Machine-learning estimates, not calculations

ML-DFT-r2SCAN gives I migration by the interstitial mechanism in ZnS in F-43m (zinc-blende, charge +3) a migration barrier of 1.14 eV.

surrogate DFT-r2SCAN gives diffusion of interstitial Cl in bulk 2H-S2W in P63/mmc (+1 charge state) a migration barrier of 0.61 eV.